Estimates, from a fitted model

Columns: ML-estimated bandgap [eV]; ML-estimated formation enthalpy [eV/at.]; ML-estimated thermal conductivity [W/(m K)]
TeCu3Re4O12, 0.44, -1.35, 3.4
SnZr0.5Ti0.5O3 [Pnma], 2.21, -2.64, 2.4
Ho0.68Lu0.32VO4 [I4_1/amd], 3.68, -3.17, 6.8
Lu(AlO2)3, 7.28, -3.60, 7.1
Cs4Gd10H4O19, 5.02, -3.00, 1.6
SmSc0.97Fe0.03O3, 3.96, -3.87, 3.1
Ca0.95Sr0.05As2O10, 4.60, -1.19, 2.2
Sb2SeOI2, 1.72, -0.59, 0.8